Task: estimate the ML-r²SCAN+rVV10 result for the (1-11) facet of triclinic AgS15 (No. 2).
Answer: ESS − EV (filled surface states) 0.141 eV

Q: What does ML-r2SCAN meta-GGA give for the (100) facet of orthorhombic SrCu2S2 (No. 62)?
A: The ESS − EV (filled surface states) is 0.414 eV.

Task: estimate the ML-r²SCAN+U result for the (110) facet of tetragonal Mg4RuO5 (No. 87).
Answer: ESS − EV (filled surface states) 0.187 eV

Q: What does ML-r²SCAN+U give for the (110) facet of orthorhombic K5MnO4 (No. 31)?
A: The ESS − EV (filled surface states) is 0.204 eV.